Estimates from a network trained on simulations for real and hypothetical materials (not first-principles results)

We ran ML-r2SCAN on Be₃₁CuO₃₂ in No. 42 and found that its static dielectric constant is 7.5.

We ran ML-HSE06 on the (100) surface of NbCu₃S₄ in No. 215 (from the bulk band edges) and found that its ionization energy is 5.24 eV.

When the junction between Hg₀.₆₂₅Zn₀.₃₇₅S and In₀.₆₈₇₅Al₀.₃₁₂₅As on a (001) GaAs substrate is calculated with ML-HSE06 with spin–orbit coupling (remark: this method failed a lab check), the electron barrier from the first layer into the second is 0.77 eV.

When the dilute limit of Si doping in face-centered cubic Ag is calculated with ML-r2SCAN, the heat of solution from its element is 0.88 eV.

When WSc₂O₆ in No. 162 is calculated with ML-r2SCANh, the formation energy is -3.17 eV/atom.

We ran ML-r2SCAN on Be₈Mg₃₀Na₂O₃₉ in No. 25 and found that its formation energy is -2.89 eV/atom.

When UNa₆O₆ in No. 166 is calculated with ML-r2SCAN, the electronic permittivity is 2.92.

When the CuAu(101)–TiC(110) interface is calculated with ML-r2SCAN+rVV10 (remark: this method failed a lab check), the work of separation is 3.09 J/m².